Q: What does ML-r2SCAN+rVV10 give for Cd₄Zn₃Te₆I₈Cl₂ in P1, No. 1?
A: The estimated energy gap is 1.29 eV.

Q: What does ML-r2SCAN+rVV10 with HSE06 band edges give for a trigonal Sb₂Te(0001)/cubic CdTe(110) stack (remark: this method failed a lab check)?
A: The n-type barrier height is 0.40 eV.

Q: What does ML-DFT-r2SCAN give for Be₂Si₅Se₆O₆ in P1̄, No. 2?
A: The low-frequency dielectric constant is 5.12.

Q: What does ML-DFT-r2SCAN give for the dilute limit of Rh doping in Ti in P6₃/mmc, No. 194?
A: The solution energy E_sol (elemental solute reference) is -0.89 eV.

Q: What does ML-DFT-r2SCAN give for AuZnCa₂ in P2₁/m, No. 11?
A: The free-carrier plasma frequency is 4.36 eV.

Q: What does ML-DFT-r2SCAN give for Rb2AsH in Cmcm?
A: The estimated energy gap is 1.21 eV.

Q: What does ML-DFT-r2SCAN give for the a-ZrO₂/TlSr interface (remark: a learned potential made the glass)?
A: The unrelaxed interfacial separation energy per unit area is 2.26 J/m2.

Task: estimate the ML-r2SCAN+rVV10 with HSE06 band edges result for MoSi₂N₄ monolayer/Re(0001) (remark: this method failed a lab check).
Answer: n-type barrier height 0.29 eV

Task: estimate the ML-DFT-r2SCAN result for La₂SiS₄Te in Pbcm, No. 57 (T = 300 K).
Answer: lattice thermal conductivity without isotope scattering 1.42 W m⁻¹ K⁻¹

Q: What does ML-DFT-r2SCAN give for Y2PtPdZn4 in Amm2?
A: The free-carrier plasma frequency is 4.28 eV.

Q: What does ML-DFT-HSE06 give for TaTiBiO₆(101̄0) in P3̄1c, No. 163 (from the bulk band edges)?
A: The ionization potential (IP) is 5.98 eV.

Q: What does ML-r2SCAN+rVV10 give for monolayer HfS2 on Pt3Sn(111)?
A: The unrelaxed separation energy per unit area is 0.82 J/m2.

Task: estimate the ML-r2SCAN with hybrid band edges result for amorphous Nb0.8Si0.2O1.6 on Si (remark: a learned potential made the glass; this method failed a lab check).
Answer: conduction band discontinuity (Nb₀.₈Si₀.₂O₁.₆ relative to Si) 0.34 eV

Q: What does ML-r2SCAN with hybrid band edges give for the Si–a-Ta₀.₉La₀.₁Te₂.₄ interface (remark: a learned potential made the glass; this method failed a lab check)?
A: The conduction band discontinuity (Ta₀.₉La₀.₁Te₂.₄ relative to Si) is 1.06 eV.

Q: What does ML-DFT-r2SCAN give for amorphous Hf56Si38Al6 oxynitride with 38% N (remark: a learned potential made the glass)?
A: The static relative permittivity εr is 14.9.

Q: What does ML-r2SCAN with HSE06 band edges give for ScNi on CdS(0001) (remark: this method failed a lab check)?
A: The n-type barrier height is -0.36 eV.